Estimates, from a fitted model

In what follows, the ML-estimated second-order elastic constant C11 of Sc0.75Yb0.25Ti is taken as 113 gigapascals.
In what follows, the ML-estimated second-order elastic constant C11 of In3Ag2As5S16 is taken as 52 gigapascals.